Neural-network predictions for materials that may not exist:

At the ML-r²SCAN level, triclinic LiGeSe2 (space group P-1) shows a predicted smallest valence-to-conduction band separation at the same k-point of 1.69 eV.